Estimates from a network trained on simulations for known or invented materials (not first-principles results).

ML-r2SCAN+rVV10 run on 1L-PdSe2 supported on Re(0001) finished: unrelaxed work of separation W_sep = 4.02 J/m^2
ML-r2SCAN+rVV10 run on monolayer PbI2 on W(100) finished: unrelaxed work of separation W_sep = 2.56 J/m^2
ML-r2SCAN+rVV10 run on monolayer phosphorene on Cu(111) finished: unrelaxed work of separation W_sep = 1.49 J/m^2
ML-r2SCAN+rVV10 run on 1L-SnSe2 supported on Pt(100) finished: unrelaxed work of separation W_sep = 3.19 J/m^2
ML-r2SCAN+rVV10 run on monolayer SnSe on AuAl2(111) finished: unrelaxed work of separation W_sep = 1.16 J/m^2
ML-r2SCAN+rVV10 run on 1L-MoS2 supported on RuO2(110) finished: unrelaxed work of separation W_sep = 0.41 J/m^2
ML-r2SCAN+rVV10 run on 1L-MoS2 supported on ZrSiSe finished: unrelaxed work of separation W_sep = 0.29 J/m^2
ML-r2SCAN+rVV10 run on 1L-PtTe2 supported on Zn(0001) finished: unrelaxed work of separation W_sep = 0.58 J/m^2
ML-r2SCAN+rVV10 run on 1L-ZrNCl supported on Ag(100) finished: unrelaxed work of separation W_sep = 0.44 J/m^2
ML-r2SCAN+rVV10 run on monolayer GaSe on TiC(100) finished: unrelaxed work of separation W_sep = 0.40 J/m^2
ML-r2SCAN+rVV10 run on 1L-MoSe2 supported on Zn(0001) finished: unrelaxed work of separation W_sep = 0.46 J/m^2
ML-r2SCAN+rVV10 run on 1L-BiOI supported on Zn(0001) finished: unrelaxed work of separation W_sep = 0.32 J/m^2